ML estimates for possibly hypothetical materials:

* H solute in Ti at 550 K: ML-r²SCAN free energy of segregation to grain boundaries 0.0 eV
* O in Ti at 500 K: ML-r²SCAN free energy of segregation to grain boundaries -0.1 eV
* Tl solute in Au at 800 K: ML-r²SCAN free energy of segregation to grain boundaries -0.4 eV
* Cl solute in Au at 800 K: ML-r²SCAN free energy of segregation to grain boundaries -0.5 eV
* W solute in Pt at 550 K: ML-r²SCAN free energy of segregation to grain boundaries 0.0 eV
* As solute in Pd at 500 K: ML-r²SCAN free energy of segregation to grain boundaries -0.7 eV
* Li solute in Ta at 550 K: ML-r²SCAN free energy of segregation to grain boundaries -0.9 eV
* Te solute in Cu at 400 K: ML-r²SCAN free energy of segregation to grain boundaries -1.0 eV
* Se in Mo at 400 K: ML-r²SCAN free energy of segregation to grain boundaries -1.5 eV
* Sn solute in Au at 900 K: ML-r²SCAN free energy of segregation to grain boundaries -0.3 eV
* H solute in Al at 450 K: ML-r²SCAN free energy of segregation to grain boundaries -0.2 eV
* Pb solute in Ru at 900 K: ML-r²SCAN free energy of segregation to grain boundaries -1.0 eV